Crystal; Space group; System; Theory; Ionization potential (IP) [eV]
(001) Cs2Na2GeO4 surface; P-1; from the bulk band edges; ML-DFT-HSE06; 3.61